Approximate values from a learned model for known or invented materials:

We ran ML-r2SCAN meta-GGA on Bi1 Ga1 O3 in No. 15 (T/K = 300) and found that its κ_L along c is 2.33 W/(m·K).
We ran ML-r2SCAN meta-GGA on Ba4 Mg1 N6 Si2 in No. 1 (T/K = 300) and found that its κ_L along c is 2.38 W/(m·K).
We ran ML-r2SCAN+U on Ba1 Ca1 O6 Sr1 W1 in No. 2 (T/K = 300) and found that its κ_L along c is 1.26 W/(m·K).
We ran ML-r2SCAN meta-GGA on Ga3 O6 Y1 in No. 148 (T/K = 300) and found that its κ_L along c is 3.9 W/(m·K).
When Fe1 Ga2 O12 Ta3 in No. 5 (T/K = 300) is calculated with ML-r2SCAN+U, the κ_L along c is 6.0 W/(m·K).
We ran ML-r2SCAN meta-GGA on NaGaS2 in Pna21 (at 300 K) and found that its κ_L along c is 3.12 W/(m·K).
We ran ML-r2SCAN meta-GGA on As7 La8 O48 Sb1 Sr16 in No. 189 (T/K = 300) and found that its κ_L along c is 1.72 W/(m·K).
When Li25As2P3Cl10 in P3m1 (at 300 K) is calculated with ML-r2SCAN meta-GGA, the κ_L along c is 0.98 W/(m·K).